# Machine-learning estimates (not simulated directly)

[ML-r²SCAN shifted to the HSE06 gap] Ca2TcF8 (space group C2/m): efficiency of an ideal solar cell 0.5 μm thick by direct absorption = 0 %
[ML-r²SCAN shifted to the HSE06 gap] RhInO3 (space group P63/mmc, No. 194): efficiency of an ideal solar cell 0.5 μm thick by direct absorption = 4 %
[ML-r²SCAN shifted to the HSE06 gap] Rb2MoI6O18 (space group R-3, No. 148): efficiency of an ideal solar cell 0.5 μm thick by direct absorption = 5 %
[ML-r²SCAN+rVV10 shifted to the HSE06 gap] RhI3 (space group C2/m): efficiency of an ideal solar cell 0.5 μm thick by direct absorption = 18 %
[ML-r²SCAN shifted to the HSE06 gap] SrB2S4 (space group P4/nbm): efficiency of an ideal solar cell 0.5 μm thick by direct absorption = 0 %
[ML-r²SCAN shifted to the HSE06 gap] Ag2CuZnY4O8 (space group R-3m, No. 166): efficiency of an ideal solar cell 0.5 μm thick by direct absorption = 9 %
[ML-r²SCAN shifted to the HSE06 gap] Al6Ni4O12S (space group I4/mcm, No. 140): efficiency of an ideal solar cell 0.5 μm thick by direct absorption = 0 %
[ML-r²SCAN+rVV10 shifted to the HSE06 gap] AlGa2As3 (space group I-4m2, No. 119): efficiency of an ideal solar cell 0.5 μm thick by direct absorption = 23 %
[ML-r²SCAN shifted to the HSE06 gap] PuSc2K3S6 (space group C2/m, No. 12): efficiency of an ideal solar cell 0.5 μm thick by direct absorption = 7 %
[ML-r²SCAN+rVV10 shifted to the HSE06 gap] PaAc2Rb2S6 (space group C2/m, No. 12): efficiency of an ideal solar cell 0.5 μm thick by direct absorption = 12 %
[ML-r²SCAN+rVV10 shifted to the HSE06 gap] In3Cd3Tl3Mg10Sr2Br42 (space group Cc, No. 9): efficiency of an ideal solar cell 0.5 μm thick by direct absorption = 1 %
[ML-r²SCAN+rVV10 shifted to the HSE06 gap] C6H12VON3 (space group R3m, No. 160): efficiency of an ideal solar cell 0.5 μm thick by direct absorption = 0 %
[ML-r²SCAN+rVV10 shifted to the HSE06 gap] C12H10CuP12 (space group P-1): efficiency of an ideal solar cell 0.5 μm thick by direct absorption = 17 %
[ML-r²SCAN shifted to the HSE06 gap] PuRbF6 (space group P-31c, No. 163): efficiency of an ideal solar cell 0.5 μm thick by direct absorption = 0 %
[ML-r²SCAN+rVV10 shifted to the HSE06 gap] Cs8Li2Ru3Br5Cl2F15 (space group I4mm): efficiency of an ideal solar cell 0.5 μm thick by direct absorption = 5 %
[ML-r²SCAN+U shifted to the HSE06 gap] FeLaScBaO6 (space group P21, No. 4): efficiency of an ideal solar cell 0.5 μm thick by direct absorption = 24 %
[ML-r²SCAN shifted to the HSE06 gap] Ba2ZrAg2Se3O14 (space group C2): efficiency of an ideal solar cell 0.5 μm thick by direct absorption = 0 %
[ML-r²SCAN shifted to the HSE06 gap] Rb8TeSe6 (space group Pmn21, No. 31): efficiency of an ideal solar cell 0.5 μm thick by direct absorption = 15 %
[ML-r²SCAN+rVV10 shifted to the HSE06 gap] Ba2ZnO2Br2 (space group I4/mmm): efficiency of an ideal solar cell 0.5 μm thick by direct absorption = 0 %
[ML-r²SCAN+rVV10 shifted to the HSE06 gap] C7H8N2O2 (space group P-1): efficiency of an ideal solar cell 0.5 μm thick by direct absorption = 1 %
[ML-r²SCAN+rVV10 shifted to the HSE06 gap] C2H12N2O7Bi2 (space group P-1, No. 2): efficiency of an ideal solar cell 0.5 μm thick by direct absorption = 0 %
[ML-r²SCAN+rVV10 shifted to the HSE06 gap] Ca5Ba3Te8 (space group R-3m, No. 166): efficiency of an ideal solar cell 0.5 μm thick by direct absorption = 5 %
[ML-r²SCAN shifted to the HSE06 gap] Sc2Ba3O5S (space group P4/mmm, No. 123): efficiency of an ideal solar cell 0.5 μm thick by direct absorption = 0 %
[ML-r²SCAN+rVV10 shifted to the HSE06 gap] Rh2In12VTlBa3Se25 (space group Fddd, No. 70): efficiency of an ideal solar cell 0.5 μm thick by direct absorption = 24 %